Rough figures, taken from calculations and perturbed at random.

What does approximate DFT (r2SCAN) give for the segregation energy from bulk Ge of magnesium substituted for germanium or silicon at the interface of Ge grown on Si(110) (0.8×10¹⁴/cm²)? about 0.04 eV.
Next is interstitial lithium at the interface of silicon grown on (001)-oriented Si0.75Ge0.25 (0.83×10¹⁴/cm²) (remark: the alloy is an ordered stand-in), where approximate DFT (r2SCAN) puts the segregation energy from bulk Si at about 0.02 eV.
Within the approximate DFT (r2SCAN) approximation, the segregation energy from bulk Si for sulfur substituted for germanium or silicon at the interface of Ge grown on Si(110) (1.59×10¹⁴/cm²) takes the value about -0.09 eV.
For the In0.5Al0.5P/In0.5Ga0.5P(001) heterostructure with an interfacial P atom replaced by O (1.55×10¹⁴/cm²), the segregation energy E_seg from the In0.5Ga0.5P interior expected from approximate hybrid DFT (HSE06) is about -0.9 eV.
